- K2Te (110) covered by MgSiN2 (010): ML-r2SCAN+rVV10 (remark: this method failed a lab check) work of separation 0.61 J/m²
- hexagonal SrO (0001)A covered by K2PdCl6 (111): ML-r2SCAN+rVV10 (remark: this method failed a lab check) work of separation 0.82 J/m²
- CoSi2 (110) covered by BaCu2O2 (001): ML-r2SCAN+rVV10 (remark: this method failed a lab check) work of separation 1.64 J/m²
- Sr2NI (0001) covered by Sc5Ge3 (0001): ML-r2SCAN+rVV10 (remark: this method failed a lab check) work of separation 0.70 J/m²
- PbF4 (001) covered by NiAs (10-10): ML-r2SCAN+rVV10 (remark: this method failed a lab check) work of separation 1.23 J/m²
- ScNbO4 (010) covered by Al (111): ML-r2SCAN+rVV10 (remark: this method failed a lab check) work of separation 0.92 J/m²
- CoGa3 (100) covered by β-W (100): ML-r2SCAN+rVV10 (remark: this method failed a lab check) work of separation 4.37 J/m²
- Si2N2O (110) covered by Al (111): ML-r2SCAN+rVV10 (remark: this method failed a lab check) work of separation 1.59 J/m²
- I4/mcm TiSb2(112) on Im-3m Cr(100): ML-r2SCAN+rVV10 (remark: this method failed a lab check) work of separation 2.33 J/m²
- NbSi2 (0001) covered by PdCoO2 (0001), lattice match 2: ML-r2SCAN+rVV10 (remark: this method failed a lab check) work of separation 5.61 J/m²
- SrTiO3 (100) covered by RuAl (110): ML-r2SCAN+rVV10 (remark: this method failed a lab check) work of separation 1.93 J/m²
- ZrH2 (101) covered by α-W (110): ML-r2SCAN+rVV10 (remark: this method failed a lab check) work of separation 3.69 J/m²
- P4/nmm WO3(001) on P63/mmc K3Sb(10-11): ML-r2SCAN+rVV10 (remark: this method failed a lab check) work of separation 1.22 J/m²
- CaMg2Sb2 (0001) covered by CuAl2 (110): ML-r2SCAN+rVV10 (remark: this method failed a lab check) work of separation 1.07 J/m²
- Pm-3m TbZn(100) on Fddd TiGe2(001): ML-r2SCAN+rVV10 (remark: this method failed a lab check) work of separation 3.07 J/m²
- P42/mnm V8N(110) on C2/c NdB3O6(10-1): ML-r2SCAN+rVV10 (remark: this method failed a lab check) work of separation 1.41 J/m²
- MgSe2 (110) covered by NbIr3 (111): ML-r2SCAN+rVV10 (remark: this method failed a lab check) work of separation 2.53 J/m²
- LiRhO2 (10-14) covered by YP (100): ML-r2SCAN+rVV10 (remark: this method failed a lab check) work of separation 1.78 J/m²
- Pnma SrNbO3(010) on Fm-3m CsH(100): ML-r2SCAN+rVV10 (remark: this method failed a lab check) work of separation 1.65 J/m²
- CdTe (110) covered by Ta (100): ML-r2SCAN+rVV10 (remark: this method failed a lab check) work of separation 2.00 J/m²
- ZnP2 (001) covered by Ti3Al (10-10): ML-r2SCAN+rVV10 (remark: this method failed a lab check) work of separation 2.52 J/m²
- TiC (100) covered by Au (111): ML-r2SCAN+rVV10 (remark: this method failed a lab check) work of separation 1.87 J/m²
- rhombohedral MoS2 (0001) covered by NaBiO3 (0001): ML-r2SCAN+rVV10 (remark: this method failed a lab check) work of separation 0.28 J/m²
- ZnO (10-10) covered by W2B (001): ML-r2SCAN+rVV10 (remark: this method failed a lab check) work of separation 2.82 J/m²
- Si (100) covered by VNi3 (001): ML-r2SCAN+rVV10 (remark: this method failed a lab check) work of separation 4.27 J/m²
- Ge (110) covered by NdPdBi (110), lattice match 2: ML-r2SCAN+rVV10 (remark: this method failed a lab check) work of separation 1.62 J/m²
- P42/m La2Pd2O5(100) on Cmcm YGe3(001): ML-r2SCAN+rVV10 (remark: this method failed a lab check) work of separation 1.90 J/m²
- PtP2 (100) covered by TaMoN (001): ML-r2SCAN+rVV10 (remark: this method failed a lab check) work of separation 1.86 J/m²
- tetragonal MoO2 (100) covered by YPt3 (111): ML-r2SCAN+rVV10 (remark: this method failed a lab check) work of separation 1.90 J/m²
- Pnma GeS(100) on P63/mmc InGaO3(11-20): ML-r2SCAN+rVV10 (remark: this method failed a lab check) work of separation 0.95 J/m²
- Co2MnSi (110) covered by hexagonal MoTe2 (0001): ML-r2SCAN+rVV10 (remark: this method failed a lab check) work of separation 1.14 J/m²
- Zr (0001) covered by LiBr (100), lattice match 3: ML-r2SCAN+rVV10 (remark: this method failed a lab check) work of separation 0.94 J/m²